Surrogate-model predictions for possibly hypothetical materials (not first-principles results):

Task: estimate the ML-r2SCAN+U result for Co3GdSn4O12 (Cm, No. 8).
Answer: valence-band hole effective mass 5 m_e